Task: estimate the ML-DD-RSH-CAM result for Tm_Ca in CaAu2O4 (I4_1/a) (remark: further charges may be stable; 4f levels left out).
Answer: transition level ε(+/0) measured from the VBM 3.46 eV

Task: estimate the ML-r²SCAN result for Cu10SnP4 (R3m).
Answer: formation energy per atom -0.03 eV per atom